Surrogate-model predictions for possibly hypothetical materials.

Task: estimate the ML-r²SCAN result for Mg₃Zr₁₂Sc₂Pd₂Au₃ (P4/mmm, tetragonal).
Answer: plasma frequency 2.7 eV

Q: What does ML-r²SCAN give for Sc3MgN4 (Cmmm)?
A: The plasma frequency is 3.4 eV.

Q: What does ML-r²SCAN give for Zn₂Sb (P3̄m1, trigonal)?
A: The plasma frequency is 8.2 eV.

Task: estimate the ML-r²SCAN result for YW₂Co₄Ge₄ (Immm, orthorhombic).
Answer: plasma frequency 2.0 eV

Q: What does ML-r²SCAN give for CoBe₃ (I4/mmm, tetragonal)?
A: The plasma frequency is 4.4 eV.

Task: estimate the ML-r²SCAN result for Ba3In15CuNi5Ir (Pmn21).
Answer: plasma frequency 3.1 eV

Task: estimate the ML-r²SCAN result for Nb12WGa3 (Pmmm).
Answer: plasma frequency 3.0 eV

Task: estimate the ML-r²SCAN result for TiVCN (R-3m).
Answer: plasma frequency 4.0 eV

Q: What does ML-r²SCAN+rVV10 give for Ba₃Bi₂F (Pmmm, orthorhombic)?
A: The plasma frequency is 2.3 eV.

Q: What does ML-r²SCAN give for ScZrC2 (R-3m)?
A: The plasma frequency is 5.8 eV.

Q: What does ML-r²SCAN give for SrHfTiIr2 (I-4m2)?
A: The plasma frequency is 3.1 eV.

Task: estimate the ML-r²SCAN result for Sc₁₇TiB₃₆ (R3̄m, rhombohedral).
Answer: plasma frequency 3.6 eV